Formula & Functional & Remark & Interfacial work of separation [J m-2] \\
\hline
Fd-3m YPt2(111) on Fm-3m YN(100) & ML-r2SCAN+rVV10 & this method failed a lab check & 2.06 \\
orthorhombic SrV$_{2}$O$_{6}$(100) covered by cubic SrTl(100) & ML-r2SCAN+rVV10 & this method failed a lab check & 2.21 \\
tetragonal AgGaS$_{2}$(110) covered by cubic ZrMo$_{2}$(111), fit 4 & ML-r2SCAN+rVV10 & this method failed a lab check & 3.05 \\
cubic MgAu(110) covered by cubic HfN(100), fit 2 & ML-r2SCAN+rVV10 & this method failed a lab check & 1.82 \\
P-6m2 MoC(10-10) on F-43m BP(110) & ML-r2SCAN+rVV10 & this method failed a lab check & 3.25 \\
hexagonal LiO(10$\bar{1}$0) covered by body-centered cubic V(111) & ML-r2SCAN+rVV10 & this method failed a lab check & 6.33 \\
tetragonal BAsO$_{4}$(100) covered by tetragonal TiSb$_{2}$(112) & ML-r2SCAN+rVV10 & this method failed a lab check & 1.12 \\
rhombohedral MoB$_{2}$(01$\bar{1}$2) covered by tetragonal Nb$_{5}$Si$_{3}$(100) & ML-r2SCAN+rVV10 & this method failed a lab check & 4.38 \\
cubic TiN(100) covered by tetragonal BiOCl(001) & ML-r2SCAN+rVV10 & this method failed a lab check & 0.62 \\
rhombohedral NiCl$_{2}$(0001) covered by tetragonal PrOI(001) & ML-r2SCAN+rVV10 & this method failed a lab check & 0.21 \\
cubic TaN(100) covered by orthorhombic Sb$_{2}$Se$_{3}$(100) & ML-r2SCAN+rVV10 & this method failed a lab check & 1.08 \\
rhombohedral Pd$_{20}$Te$_{7}$(01$\bar{1}$2) covered by cubic GaSb(110) & ML-r2SCAN+rVV10 & this method failed a lab check & 1.59 \\
CsCl-type YbPd(110) covered by cubic RbF(100) & ML-r2SCAN+rVV10 & this method failed a lab check & 0.80 \\
bcc Cr(100) covered by hexagonal LaGa$_{2}$(10$\bar{1}$2) & ML-r2SCAN+rVV10 & this method failed a lab check & 2.45 \\
C2/c Cu6Sn5(110) on R32 Ni3Se2(10-11) & ML-r2SCAN+rVV10 & this method failed a lab check & 1.37 \\
orthorhombic antiperovskite Ba$_{3}$GeO(010) covered by 3C-Ag(111) & ML-r2SCAN+rVV10 & this method failed a lab check & 0.90 \\
P-3m1 HfSe2(0001) on P63/mmc LiNbO2(0001) & ML-r2SCAN+rVV10 & this method failed a lab check & 0.78 \\
I41md TaAs(101) on Fm-3m Cs2TeCl6(111) & ML-r2SCAN+rVV10 & this method failed a lab check & 0.68 \\
monoclinic Y$_{2}$MoO$_{6}$(010) covered by tetragonal TmOI(001) & ML-r2SCAN+rVV10 & this method failed a lab check & 0.31 \\
tetragonal MgF$_{2}$(100) covered by orthorhombic Bi$_{2}$SiO$_{5}$(110) & ML-r2SCAN+rVV10 & this method failed a lab check & 0.53 \\
P63/mmc Cr2AlC(0001) on P63/mmc Sm(0001) & ML-r2SCAN+rVV10 & this method failed a lab check & 3.43 \\
chalcopyrite-type CuPN$_{2}$(110) covered by InSe(0001) (P6$_{3}$/mmc) & ML-r2SCAN+rVV10 & this method failed a lab check & 0.31 \\
cubic Ge(100) covered by rhombohedral NaScO$_{2}$(10$\bar{1}$4) & ML-r2SCAN+rVV10 & this method failed a lab check & 0.72 \\
Pm-3m Sc3InN(111) on P63/mmc SrCuAs(10-10) & ML-r2SCAN+rVV10 & this method failed a lab check & 1.85 \\